Estimated by a model fitted to DFT

Formula; System; Theory; Remark; Transition level above valence band (+1/0) [eV]
monoclinic HfO2; N_O-Cr_i pair; surrogate HSE06; shallow levels aren't counted; 3.43